Provenance: each value below was estimated by a machine-learned model emulating the named method, and none was calculated or measured. Some random noise has been added.

In ML-estimated HSE06, the pair binding energy (energy of the isolated neutral defects minus that of the neutral pair) associated with S at an interstitial site with the P_N substitutional defect as its nearest neighbour in AlN is 0.9 eV.
The ML-estimated HSE06 number for the pair stabilization energy (energy saved by combining two neutral defects into a neutral complex) of a defect pair in hafnon, HfSiO4 with Cu on the Hf sublattice next to a single Br atom replacing O is 7.0 eV.
For the nearest-neighbour configuration of Ge substituting for Ga and As on the N sublattice in wurtzite GaN, the pair binding energy (energy of the isolated neutral defects minus that of the neutral pair) expected from ML-estimated HSE06 is 0.28 eV.
We report the ML-estimated HSE06 pairwise binding energy for a single Cu interstitial directly beside Re at a site normally held by Si in 4H-SiC (remark: all defects neutral) as 2.76 eV.
Within the ML-estimated HSE06 approximation, the association energy (energy released on pairing, with all species neutral) for substitutional vanadium on the Ge site adjacent to a single Al interstitial in quartz-type GeO2 takes the value 0.9 eV.
The ML-estimated HSE06 data give the pair binding energy (neutral charge states, negative if unbound) for an extra Cr atom on the monolayer and As at a site normally held by Se in adjacent positions in the monolayer MoSe2 lattice as 1.4 eV.
